Approximate values from a learned model for known or invented materials:

[ML-HSE] monoclinic NaVTe₂F₂ (space group No. 4): estimated band-gap energy = 0.14 eV
[ML-HSE] KAmF6 (space group R-3): estimated band-gap energy = 3.65 eV
[ML-HSE] In2ZrBr4Cl2 (space group C2/m): estimated band-gap energy = 3.00 eV
[ML-HSE] tetragonal La₃Y₆Mg₂ZrO₃ (space group No. 123): estimated band-gap energy = 0.00 eV
[an ML model of an optimally tuned hybrid] tetragonal La₁₀Hf₃Sn₂O₂₅ (space group No. 109): estimated band-gap energy = 5.34 eV
[ML-HSE] cubic Mg₃MnTe₄ (space group No. 215): estimated band-gap energy = 3.11 eV
[ML-HSE] tetragonal CaCdSe₂ (space group No. 122): estimated band-gap energy = 2.75 eV
[ML-HSE] hexagonal vanadium(V) oxide (space group No. 194): estimated band-gap energy = 2.45 eV
[ML-HSE] hexagonal Ge₉O₃N₁₀ (space group No. 176): estimated band-gap energy = 3.90 eV
[ML-HSE] orthorhombic Rb₂Zn₂GeO₄ (space group No. 55): estimated band-gap energy = 3.67 eV
[ML-HSE] triclinic Sc₃CoMoO₆ (space group No. 2): estimated band-gap energy = 2.37 eV
[ML-HSE] monoclinic Na₆Gd(BO₃)₃ (space group No. 14): estimated band-gap energy = 5.29 eV
[ML-HSE] monoclinic Li₂LuYMg₂H₁₂ (space group No. 15): estimated band-gap energy = 3.49 eV
[ML-DD-RSH-CAM with spin-orbit coupling] α-beryllium sulphate: estimated band-gap energy = 11.26 eV
[ML-HSE] monoclinic Pb₈H₁₁N₅O₄ (space group No. 4): estimated band-gap energy = 2.16 eV
[ML-HSE] tetragonal ScSAsO₆ (space group No. 102): estimated band-gap energy = 4.66 eV
[ML-HSE] tetragonal CaCdZn₂Te₄ (space group No. 121): estimated band-gap energy = 2.17 eV
[ML-HSE] monoclinic NaTbCl₄ (space group No. 15) (remark: 4f levels left out): estimated band-gap energy = 6.04 eV
[ML-HSE] monoclinic Mg₂₄Bi₇Sb₈P (space group No. 11): estimated band-gap energy = 0.76 eV
[ML-HSE] triclinic C₄P₈Mo₁₀O₂ (space group No. 2): estimated band-gap energy = 0.00 eV
[ML-HSE] monoclinic Y₃TiO₆ (space group No. 6): estimated band-gap energy = 2.25 eV
[ML-HSE] tetragonal KNaAgPS₄ (space group No. 82): estimated band-gap energy = 3.11 eV
[ML-HSE] rhombohedral PtAuSb₄ (space group No. 155): estimated band-gap energy = 0.00 eV
[ML-HSE] orthorhombic C₄H₁₁PaO₂S (space group No. 31): estimated band-gap energy = 3.92 eV
[ML-HSE] monoclinic NaYSiS₄ (space group No. 4): estimated band-gap energy = 3.74 eV
[an ML model of an optimally tuned hybrid with spin-orbit coupling] monoclinic C₈H₁₄N₂O₉ (space group No. 4): estimated band-gap energy = 8.40 eV
[ML-HSE06+D3] orthorhombic CdZnSe₂ (space group No. 33): estimated band-gap energy = 2.01 eV
[ML-HSE] Mg4Ta6O19 (space group I23): estimated band-gap energy = 4.34 eV
[ML-HSE] ZnGa2Sn2 (space group P4/mbm): estimated band-gap energy = 0.00 eV
[ML-HSE] tetragonal BaPrMg₂O₆ (space group No. 123) (remark: 4f levels left out): estimated band-gap energy = 0.00 eV
[ML-HSE] Y2V2O7 (space group Fd-3m): estimated band-gap energy = 2.14 eV
[ML-GW (G0W0 from r2SCAN)] triclinic KLi₇Mg₈Al₂₄P₃₂ (space group No. 1): estimated band-gap energy = 2.75 eV